| Formula | Symmetry | Theory | Remark | Predicted E_gap [eV] |
|---|---|---|---|---|
| ZnUCa3O7 | R3m | ML-r²SCAN | - | 2.01 |
| Sr2SnGeSe5 | Cmc21 | ML-r2SCAN+rVV10 | - | 0.00 |
| BiCdSbAs | Cm | ML-r2SCAN+rVV10 | - | 0.00 |
| Sr2TmMg2In2CuAg | I4mm | ML-GGA-PBEsol | 4f levels left out | 0.00 |
| LaGeSi | Pmma | ML-r²SCAN | - | 0.00 |
| PtSn2 | I4/mcm | ML-r²SCAN | - | 0.00 |
| La6ZnAl2 | P-62m | ML-r²SCAN | - | 0.00 |
| HfLi3Sb2O7 | C2/c | ML-r²SCAN | - | 1.82 |
| Cu8Co4GaSc3 | I4/mmm | ML-r²SCAN | - | 0.00 |
| PtCoNaO4 | Pmmn | ML-r²SCAN | - | 1.70 |
| NiCoNbTiSi2 | P-6 | ML-r²SCAN | - | 0.00 |
| Mg2Be2Zn2Te3Se3 | P21/c | ML-r2SCAN+rVV10 | - | 2.59 |
| In2Be5Ta6 | P3m1 | ML-r²SCAN | - | 0.00 |
| TlPdY | P-62m | ML-r²SCAN | - | 0.00 |
| ZnCoTiP3O12 | R3c | ML-r2SCAN+U | - | 1.75 |
| InZrAg2 | Fm-3m | ML-GGA-PBEsol | - | 0.00 |
| KAg2AsBr6 | Fm-3m | ML-r2SCAN+rVV10 | - | 1.71 |
| Au4Rh3Pt22In | P3 | ML-r²SCAN | - | 0.00 |
| U2MnP3 | C2221 | ML-r²SCAN | - | 0.00 |
| GaPdSm | Pnma | ML-r²SCAN | 4f levels left out | 0.00 |
| ReTe2Se2 | C2/m | ML-r2SCAN+rVV10 | - | 0.00 |
| Mg2ZnSb2As4O18 | Pc | ML-TASK | - | 3.43 |
| AlGa3Mo8V4B16 | Pmmm | ML-r²SCAN | - | 0.00 |
| Pt13Ir3Ga4 | Pm-3n | ML-r²SCAN | - | 0.00 |